Machine-learning estimates, not calculations

{"formula": "YGe (111) on LiPb (10-11)", "xc": "estimated r2SCAN+rVV10", "W_sep [J m-2]": 1.24}
{"formula": "Bi2Te2Se (0001) on CaCd2As2 (0001)", "xc": "estimated r2SCAN+rVV10", "W_sep [J m-2]": 0.5}